monoclinic La<sub>2</sub>ZnCuSi<sub>2</sub> in C2/m by ML-DFT-r2SCAN → Debye temp. 351 K
Y6GeAs2S3 in C2/m by ML-r2SCAN+rVV10 → Debye temp. 390 K
triclinic C<sub>6</sub>K<sub>6</sub>N<sub>2</sub>O<sub>3</sub> in P-1 by ML-r2SCAN+rVV10 → Debye temp. 304 K
trigonal RhCaGa<sub>2</sub>Zn<sub>2</sub> in P-3m1 by ML-DFT-r2SCAN → Debye temp. 319 K
tetragonal NiPt<sub>4</sub>Zn<sub>2</sub>Ge in P4/mmm by ML-DFT-r2SCAN → Debye temp. 292 K
monoclinic Sc<sub>4</sub>Zr<sub>5</sub>C<sub>3</sub>N<sub>6</sub> in C2/m by ML-DFT-r2SCAN → Debye temp. 783 K
tetragonal V<sub>2</sub>Fe in I4/mmm by ML-DFT-r2SCAN → Debye temp. 514 K
hexagonal ordered YZr<sub>0.6</sub>Ti<sub>0.4</sub>Pd<sub>4</sub> in P6<sub>3</sub>/mcm by ML-DFT-r2SCAN → Debye temp. 308 K